Surrogate-model predictions for real and hypothetical materials (not calculations):

Crystal & Space group & Theory & Longitudinal g_max [mV m/N] \\
\hline
Nb3Bi(PO4)6 & R3, #146 & ML-DFT-r2SCAN & 27 \\